Ir₄Pr₃Pt₄ (space group No. 123)
functional: ML-r²SCAN
unscreened free-electron (Drude) plasma energy: 3.72 eV

LaCuCo (space group Cmcm)
functional: ML-r²SCAN
unscreened free-electron (Drude) plasma energy: 2.78 eV

GaOs14Si (space group Amm2)
functional: ML-r²SCAN
unscreened free-electron (Drude) plasma energy: 4.43 eV

GaMg₃Ni₂Y₃ (space group No. 189)
functional: ML-r²SCAN
unscreened free-electron (Drude) plasma energy: 3.52 eV

Ag₁₅AlIn₄ (space group No. 123)
functional: ML-r²SCAN
unscreened free-electron (Drude) plasma energy: 7.91 eV

HfZr₃C₃H (space group No. 160)
functional: ML-r²SCAN
unscreened free-electron (Drude) plasma energy: 3.85 eV

Cl₃Cs₁₀F₂Hg₅ (space group No. 64)
functional: ML-r2SCAN+rVV10
unscreened free-electron (Drude) plasma energy: 1.25 eV

InIr₂Zn₈ (space group No. 12)
functional: ML-r²SCAN
unscreened free-electron (Drude) plasma energy: 4.92 eV

Ca₂PdZn₂ (space group No. 71)
functional: ML-r²SCAN
unscreened free-electron (Drude) plasma energy: 5.02 eV

GaMg₂MnSr (space group No. 123)
functional: ML-r²SCAN
unscreened free-electron (Drude) plasma energy: 2.94 eV

Sr5Ni2Ge (space group I4/mcm)
functional: ML-r²SCAN
unscreened free-electron (Drude) plasma energy: 1.86 eV

tungsten semicarbide (W₂C) (space group No. 129)
functional: ML-r²SCAN
unscreened free-electron (Drude) plasma energy: 5.92 eV

Nb₆Sn₆Y (space group No. 191)
functional: ML-r²SCAN
unscreened free-electron (Drude) plasma energy: 2.22 eV

CoGe₂SrZn (space group No. 119)
functional: ML-r²SCAN
unscreened free-electron (Drude) plasma energy: 2.57 eV

Cr₄Pd₃Ru₂₁Sc₁₈ (space group No. 87)
functional: ML-r²SCAN
unscreened free-electron (Drude) plasma energy: 3.65 eV

Cu₂V₃W₅ (space group No. 123)
functional: ML-r²SCAN
unscreened free-electron (Drude) plasma energy: 4.40 eV

Co₃Cu₄Ge₃ScZn₃ (space group No. 156)
functional: ML-r²SCAN
unscreened free-electron (Drude) plasma energy: 3.51 eV

CGaMoV (space group No. 186)
functional: ML-r²SCAN
unscreened free-electron (Drude) plasma energy: 4.04 eV

BaIn₆Si₂ (space group No. 123)
functional: ML-r²SCAN
unscreened free-electron (Drude) plasma energy: 5.37 eV

Ir₂RhTe₆ (space group No. 12)
functional: ML-r2SCAN+rVV10
unscreened free-electron (Drude) plasma energy: 2.15 eV

As₃GaPt₄Sr₂ (space group No. 115)
functional: ML-r²SCAN
unscreened free-electron (Drude) plasma energy: 4.32 eV

Mg3Sn2 (space group P4132)
functional: ML-r²SCAN
unscreened free-electron (Drude) plasma energy: 2.96 eV

NiRhSi₂ (space group No. 166)
functional: ML-r²SCAN
unscreened free-electron (Drude) plasma energy: 5.24 eV

Ge₃Pd₅W₁₀ (space group No. 8)
functional: ML-r²SCAN
unscreened free-electron (Drude) plasma energy: 3.01 eV

YCu6Mg6 (space group P4/m)
functional: ML-r²SCAN
unscreened free-electron (Drude) plasma energy: 5.14 eV

Ge₂InSn₃ (space group No. 123)
functional: ML-r²SCAN
unscreened free-electron (Drude) plasma energy: 8.11 eV

CuYZr₂ (space group No. 123)
functional: ML-r²SCAN
unscreened free-electron (Drude) plasma energy: 3.25 eV

Ag₆Bi₃In₂ (space group No. 12)
functional: ML-r²SCAN
unscreened free-electron (Drude) plasma energy: 4.96 eV

Al₆SnZn (space group No. 187)
functional: ML-r²SCAN
unscreened free-electron (Drude) plasma energy: 9.73 eV

EuAuZn4Si2 (space group I4mm)
functional: ML-r²SCAN
unscreened free-electron (Drude) plasma energy: 3.67 eV

chalcopyrite CdSb₂Sn
functional: ML-r²SCAN
unscreened free-electron (Drude) plasma energy: 1.79 eV

Ag₇Ge₂Zn₂ (space group No. 44)
functional: ML-r²SCAN
unscreened free-electron (Drude) plasma energy: 5.86 eV